All values below are estimates from a machine-learned model of what the named method would give, not calculations or measurements. Some random noise has been added.

The estimated HSE06 value of the pair binding energy (neutral pair from neutral constituents, energy cost of separating the pair) for the nitrogen–hafnium complex (N_S–Hf_i) in zinc-blende ZnS is 3.99 eV.
Density functional theory with estimated HSE06 puts the E_b (neutral defects, energy released on pairing) for B-site Ba next to F in an interstitial position in cubic boron monoarsenide (F-43m) at about 1.9 eV.
In estimated HSE06, the neutral complex binding energy associated with Re at a site normally held by W immediately neighbouring the Zr-on-W substitution in ML WS2 is 1.4 eV.
In the estimated r2SCAN description of a film of Pd(001) on HfO2(111) (baddeleyite type) with a sheet density of 1.2e15 F atoms per cm² at the interface (remark: not checked against measurements), the relaxed work of separation (cost per unit area of detaching the film, with the impurity on the more favourable face) is about 1.3 J/m2.
According to estimated r2SCAN, the dopant segregation energy (positive if the dopant prefers the semiconductor interior to every interface site) for a substitutional Te atom at the interface that Si(110) forms with VGe2 (remark: an idealized interface) equals -2.4 eV.
The estimated HSE06 result for the binding energy (positive if they attract) (between neutral defects) of Be_Ge–Hf_i in zinc-blende Si0.5Ge0.5 (long-range-ordered alloy) is about 2.54 eV.
Here the minimum segregation energy (interface minus semiconductor interior, at the most favourable site) for the Gd3Si5/Si(110) heterointerface hosting the Cu_i defect (remark: an idealized interface) is given by estimated r2SCAN as about -2.0 eV.
According to estimated r2SCAN, the dopant segregation energy for the O interstitial at the boundary between Si(001) and a film of a-HfSiO4 (remark: an idealized interface; a learned potential made the glass) equals -1.1 eV.
In estimated r2SCAN, the best-site segregation energy associated with B occupying one Si site at the plane of contact between Ti3Pt5 and Si(111) (remark: an idealized interface) is about -0.3 eV.
Question: For interstitial Zn at the interface of Si(001) with an overlayer of Ta (remark: an idealized interface), what is the minimum segregation energy (interface minus semiconductor interior, at the most favourable site) in estimated r2SCAN? Answer: about -2.67 eV.
